Surrogate-model predictions

ML-predicted r2SCAN+rVV10 run on Fm-3m Pd(100)/F-43m GaAs(110) interface (remark: this method failed a lab check: work of separation) finished: work per unit area to separate the interface into two free surfaces = 2.86 J m-2